| compound | space group | theory | remark | minimum lattice thermal conductivity [W/(m K)] |
|---|---|---|---|---|
| C14H6K2O18Tb2 | P-1, no. 2 | ML-r2SCAN+rVV10 | - | 1.04 |
| Pr4Al7Fe2Si3 | I4/mmm, no. 139 | ML-DFT (r2SCAN) | probably metallic, and in good metals electrons carry most of the heat | 0.96 |
| HfZr6Zn2 | P-1, no. 2 | ML-DFT (r2SCAN) | probably metallic, and in good metals electrons carry most of the heat | 0.641 |
| Sc4Pd2PtZn | R-3m | ML-DFT (r2SCAN) | probably metallic, and in good metals electrons carry most of the heat | 0.759 |
| Mg5Si4Pd6Rh5O20 | R-3m, no. 166 | ML-DFT (r2SCAN) | probably metallic, and in good metals electrons carry most of the heat | 1.54 |
| Cu2GeS3 | Cc, no. 9 | ML-DFT (r2SCAN) | - | 0.90 |
| Ru3VSe2S2 | Cmm2 | ML-DFT (r2SCAN) | probably metallic, and in good metals electrons carry most of the heat | 0.603 |
| La4Y4Mn3Si3S2 | Cm, no. 8 | ML-DFT (r2SCAN) | probably metallic, and in good metals electrons carry most of the heat | 0.672 |